Estimates, from a fitted model

# ML-estimated elastic constant C33 [GPa]
Dy0.99Mg0.01CO3 | 180
Na6VP4 | 59
K3LiMo2O8 | 51
CsTbF4 (I41/a) | 78
Na7In3Ge4Se16 | 49
Cs3LiCr2O8 | 46
ErVSe4 | 90
SeAs2 | 48
RbMnCl3 | 56
LaHfZr3VO12 | 240
Ce3Mn29Ge4B10 | 230
GaNi3PS3O16 | 130
Te2Se | 70
BiSF | 60
BaNb2S6 | 80
DyCrTeO6 | 240
TeH2 | 15
GaVTe4 | 48
Al0.47Sc0.53N (P63mc) | 250
Rb3NaCr2O8 | 58
La6AlC9N19 | 160
KInPHO5 | 100
YbCuGe4N7 | 290
CsZnCl3 (P63/mmc) | 32